{"compound": "Fm-3m YSe(100) on Fm-3m CaF2(110)", "method": "ML-r²SCAN+rVV10", "remark": "this method failed a lab check", "W_sep [J m-2]": 0.62}
{"compound": "P4/nmm LaOCl(001) on P4/nmm LaCuOS(001)", "method": "ML-r²SCAN+rVV10", "remark": "this method failed a lab check", "W_sep [J m-2]": 0.63}
{"compound": "Fm-3m YP(100) on C2/m As2Te3(001)", "method": "ML-r²SCAN+rVV10", "remark": "this method failed a lab check", "W_sep [J m-2]": 0.58}
{"compound": "fcc Pt(110)/monoclinic Lu2WO6(100)", "method": "ML-r²SCAN+rVV10", "remark": "this method failed a lab check", "W_sep [J m-2]": 1.53}
{"compound": "Fm-3m LaN(100) on P4/nmm PrOI(001)", "method": "ML-r²SCAN+rVV10", "remark": "this method failed a lab check", "W_sep [J m-2]": 0.31}
{"compound": "P63/mmc InGaO3(11-20) on Fm-3m PbTe(111)", "method": "ML-r²SCAN+rVV10", "remark": "this method failed a lab check", "W_sep [J m-2]": 0.74}
{"compound": "R-3m LiPb(10-11) on P4/nmm BiOI(001), fit 2", "method": "ML-r²SCAN+rVV10", "remark": "this method failed a lab check", "W_sep [J m-2]": 0.39}
{"compound": "orthorhombic SrV2O6(001)/cuprite Cu2O(110)", "method": "ML-r²SCAN+rVV10", "remark": "this method failed a lab check", "W_sep [J m-2]": 0.94}
{"compound": "hexagonal TaB2(0001)/NaCl-type HoAs(100)", "method": "ML-r²SCAN+rVV10", "remark": "this method failed a lab check", "W_sep [J m-2]": 2.65}
{"compound": "Pnnm NiSb2(010) on Im-3m W(111)", "method": "ML-r²SCAN+rVV10", "remark": "this method failed a lab check", "W_sep [J m-2]": 3.07}
{"compound": "tetragonal V3B2(201)/orthorhombic LaScO3(100)", "method": "ML-r²SCAN+rVV10", "remark": "this method failed a lab check", "W_sep [J m-2]": 2.11}
{"compound": "I4/mcm Mo5Si3(101) on I-42d AgBS2(101)", "method": "ML-r²SCAN+rVV10", "remark": "this method failed a lab check", "W_sep [J m-2]": 2.15}
{"compound": "Fm-3m Ca(100) on P4/nmm LaOF(001)", "method": "ML-r²SCAN+rVV10", "remark": "this method failed a lab check", "W_sep [J m-2]": 1.03}
{"compound": "hexagonal LiPd(10-11)/fcc Au(100)", "method": "ML-r²SCAN+rVV10", "remark": "this method failed a lab check", "W_sep [J m-2]": 2.70}
{"compound": "hexagonal NbN(10-10)/rhombohedral CaCN2(11-20)", "method": "ML-r²SCAN+rVV10", "remark": "this method failed a lab check", "W_sep [J m-2]": 0.73}
{"compound": "monoclinic ZrS3(001)/monoclinic HgCdO2(11-1), coincidence cell 2", "method": "ML-r²SCAN+rVV10", "remark": "this method failed a lab check", "W_sep [J m-2]": 0.37}
{"compound": "cubic SrS(100)/fcc Rh(100)", "method": "ML-r²SCAN+rVV10", "remark": "this method failed a lab check", "W_sep [J m-2]": 1.69}
{"compound": "Pbam Y4C5(100) on F-43m BP(110)", "method": "ML-r²SCAN+rVV10", "remark": "this method failed a lab check", "W_sep [J m-2]": 1.83}
{"compound": "R-3m AgScO2(01-12) on I4/mcm RbN3(101), fit 2", "method": "ML-r²SCAN+rVV10", "remark": "this method failed a lab check", "W_sep [J m-2]": 0.60}
{"compound": "zircon-type ZrSiO4(110)/hexagonal MoS2(0001), coincidence cell 2", "method": "ML-r²SCAN+rVV10", "remark": "this method failed a lab check", "W_sep [J m-2]": 0.27}
{"compound": "rutile IrO2(100)/orthorhombic Ag2GeO3(011)", "method": "ML-r²SCAN+rVV10", "remark": "this method failed a lab check", "W_sep [J m-2]": 1.75}
{"compound": "hexagonal Ti3Se4(10-10)/cubic InP(111)A, coincidence cell 2", "method": "ML-r²SCAN+rVV10", "remark": "this method failed a lab check", "W_sep [J m-2]": 1.23}
{"compound": "Pm-3m HoMg(100) on P63mc CdS(10-10)", "method": "ML-r²SCAN+rVV10", "remark": "this method failed a lab check", "W_sep [J m-2]": 2.34}
{"compound": "R-3 ZnPtF6(01-12) on P63mc BeO(11-20), fit 4", "method": "ML-r²SCAN+rVV10", "remark": "this method failed a lab check", "W_sep [J m-2]": 0.61}